amorphous Hf44Ti35La21 oxide by ML-r2SCAN with HSE06's shift (remark: a learned potential made the glass; this method failed a lab check) => estimated optical band gap Eg from the Tauc plot 4.42 eV
melt-quenched amorphous Ge61Se34Sn5 by ML-r2SCAN with HSE06's shift (remark: a learned potential made the glass; this method failed a lab check) => estimated optical band gap Eg from the Tauc plot 0.48 eV
melt-quenched amorphous Si0.82Al0.18O1.02N0.6 by ML-r2SCAN with HSE06's shift (remark: a learned potential made the glass; this method failed a lab check) => estimated optical band gap Eg from the Tauc plot 5.47 eV
melt-quenched amorphous Se56Ag44 by ML-r2SCAN with HSE06's shift (remark: a learned potential made the glass; this method failed a lab check) => estimated optical band gap Eg from the Tauc plot 0.83 eV